# ML estimates for possibly hypothetical materials (not calculations)

| formula | symmetry | case | theory | result |
|---|---|---|---|---|
| O35 Rb18 Sb6 Ti14 V2 | P$\bar{1}$, #2 | - | ML-r²SCAN | net spin moment 0.003 μB per atom |
| CaIn2TiO6 | R3 | at 300 K | ML-r²SCAN | κ$_{lat}$ (c axis) 6.5 W/m·K |
| YTi2In3 | P4/mmm | - | ML-r²SCAN | Young's modulus 125 GPa |
| RbGeS6 | Cc | - | ML-r2SCAN + spin-orbit coupling | magnitude of the conduction-band spin splitting 7.0 meV |
| Dy1 Hf1 Ho1 Se5 | Pnma, #62 | T = 300 K | ML-r²SCAN | lattice thermal conductivity 1.85 W/m·K |
| Ag2MgSnSe4 | Pmn21 | - | ML-r²SCAN | polaron-renormalized hole effective mass 0.79 m0 |
| F3 H1 Mg1 Rb2 | Immm, #71 | - | ML-r²SCAN | C$_{66}$ 25.9 GPa |